ML estimates for materials that may not exist (not first-principles results).

Task: estimate the ML-DD-RSH-CAM result for Si_P in monoclinic RhP2 (rhodium diphosphide) [P21/c, No. 14] (remark: further charges may be stable).
Answer: transition level above valence band (0/-1) 0.00 eV